Throughout this document, values are a machine-learned model's estimates of what the named functional would produce, not calculations or measurements. Some random noise has been added.

ML-predicted HSE06 hybrid DFT Eb (neutral defects, positive means attraction) for interstitial B next to interstitial Ta in theta-Al2O3 (C2/m): 2.84 eV.
For the interfacial segregation energy for the vanadium interstitial at an interface site in the Hf5Ge3/Si(110) stack (remark: an idealized interface), the ML-predicted r2SCAN meta-GGA value is about -3.09 eV.
For Cu(111) deposited over N at a dose of 5.3e14 cm^-2 on NiSi(011) (remark: not checked against measurements), we find the ML-predicted r2SCAN meta-GGA relaxed work of separation to be 2.0 J/m^2.
The value we adopt for the ML-predicted r2SCAN meta-GGA relaxed interfacial work of separation of a film of TiN(001) on Mo5Si3(101) with B at a dose of 1.3e15 cm^-2 at the interface (remark: not checked against measurements) is 1.4 J/m^2.
Our ML-predicted HSE06 hybrid DFT estimate of the pair binding energy (neutral defects, positive if bound) for a Na–Co defect pair (Na_i–Co_Si) in elemental silicon-I is 1.3 eV.
Result for the Bi_Si substitutional defect at the interface that Si(001) forms with TiSe (relaxed from COD 1538229) (remark: an idealized interface), ML-predicted r2SCAN meta-GGA level, energy of segregation (dopant at the optimal interface site minus dopant in the semiconductor): -1.7 eV.
Note on one H atom in an interstitial position at the plane of contact between IrSi and SiGe(001) (remark: an idealized interface): interfacial segregation energy (energy at the preferred interface site, taking the semiconductor interior as zero) with ML-predicted r2SCAN meta-GGA is -0.88 eV.
ML-predicted HSE06 hybrid DFT puts the pair binding energy (energy cost of separating the pair) for neutral defects for the Cr interstitial next to a Ta substitutional in diamond-cubic germanium (Fd-3m, #227) at 1.92 eV.
For the S-Br pair (S_i–Br_O) in hafnon (hafnium silicate), the binding energy of the complex (neutral defects, energy cost of separating the pair) expected from ML-predicted HSE06 hybrid DFT is 4.0 eV.
Based on ML-predicted HSE06 hybrid DFT, the binding energy Eb for neutral defects (isolated defects minus complex) for a pair made of vanadium on a lattice site and W on a lattice site in silicon-I is estimated at 1.8 eV.
In this work, the minimum segregation energy (interface minus semiconductor interior, at the most favourable site) for the N_i defect at an interface site in the GdSi2 (ThSi2 type)/Si(110) stack (remark: an idealized interface) at the ML-predicted r2SCAN meta-GGA level is about -2.8 eV.
Q: What is the ML-predicted r2SCAN meta-GGA relaxed work of separation for Rh(001) on quartz-type SiO2(0001) with Cl at a coverage of 0.13 ML between them (remark: not checked against measurements)? A: 0.10 J/m^2.
According to ML-predicted r2SCAN+rVV10, the relaxed separation work (lower of the values for leaving the impurity on the film or on the substrate) for LaAlO3(10-14) coated with Mo(110), with 6.2 H atoms per square nanometre at the boundary (remark: this method failed a lab check: a work of adhesion's change between two substrates) equals 1.6 J/m^2.
[ML-predicted r2SCAN+rVV10] The relaxed work of separation (impurity left on the energetically preferred surface) for the Tl(0001)/polar orthorhombic hafnia-type HfO2(210) stack with 9.6 atoms of F per square nanometre between the layers (remark: this method failed a lab check: a work of adhesion's change between two substrates) is 1.44 J/m^2.
For Bi(0001) on MoSi2(110) with 7.3e14 Cr atoms per square centimetre where the two meet (remark: this method has passed no lab check, and failed one on pairs that react), the relaxed separation work at the ML-predicted r2SCAN+rVV10 level of theory is 2.2 J/m^2.
Turning to one vanadium atom in an interstitial position at the junction of BeAu and Si(001) (remark: an idealized interface), the ML-predicted r2SCAN meta-GGA segregation energy (best interface site versus semiconductor bulk, negative values favour pile-up) amounts to -1.8 eV.
ML-predicted HSE06 hybrid DFT binding energy (positive if they attract) (between neutral defects) for a defect pair of interstitial carbon and interstitial chromium (C_i–Cr_i) in hafnia (Pca2_1, No. 29): 3.78 eV.
With ML-predicted HSE06 hybrid DFT, the complex binding energy (neutral defects, positive means attraction) for a Bi–W defect pair (Bi(O)–W(i)) in α-quartz germanium dioxide is 1.6 eV.
